Within ML-r2SCAN+rVV10, Ag3CrSe4 (P-43m) is found to have an elastic shear modulus of 5.4 GPa. Ta3Ti on top of a-Al2O3, with 4.5 O/nm² at the interface was studied in ML-r²SCAN (remark: a learned potential made the glass), where its rigid work of separation equals 2.53 J/m2. Within ML-r2SCAN+rVV10, Al4CdSb4S(0001) (R3m) is found to have an E_surf of 0.76 J/m2. Pbam PbZrO3(001) on Fm-3m LiBr(100) was studied in ML-r2SCAN+rVV10 (remark: this method failed a lab check), where its interfacial work of separation equals 1.00 J/m2. the InS bilayer was studied in ML-r2SCAN+rVV10 (remark: this method failed a lab check), where its work of adhesion equals 0.244 J/m2. C12H12N2O7 (P21212) was studied in ML-r2SCAN+rVV10, where its mh equals 10.1 m_e. Within ML-r2SCAN+rVV10, P and Sc on each other's sites in ScP (Fm-3m) (charge: 0) is found to have a formation energy of a close antisite pair of 9.02 eV. Within ML-r²SCAN, Nb8PbO21(1 0 0) (P2/c) is found to have an IP of 6.41 eV. Al2Ba2O5Cl2 (I4/mmm) was studied in ML-r2SCAN+rVV10, where its predicted E_gap equals 2.54 eV. LaPd2Pt2 (I4/mmm) was studied in ML-r²SCAN, where its K0 equals 151 GPa. Within ML-RPBE, the (11-20) surface of InIr2Te3 (P3m1) is found to have an adsorption energy of CO calculated with the RPBE functional of -1.61 eV. the PdBi2/ML MoS2 junction was studied in ML-r2SCAN+rVV10 with HSE06 band edges (remark: this method failed a lab check), where its barrier height ΦBn equals 0.24 eV. Within ML-HSE06, AgZn(NdO4)2 (C2/m) is found to have an electronic contribution to the dielectric constant of 5.64. Within ML-HSE06, the boron vacancy in WCaB4 (Pbam) (remark: further charges may be stable) is found to have an E(0/+) - E_VBM of 0.28 eV. a-Ga0.73Zn0.16Si0.11O1.475 was studied in ML-r2SCAN+rVV10 (remark: a learned potential made the glass), where its energy of formation from the elements equals -2.07 eV per atom. Cobalt on the calcium site in CaH2 (Pnma) was studied in ML-r2SCAN with HSE06 band edges (remark: further charges may be stable), where its E(0/+) - E_VBM equals 1.71 eV.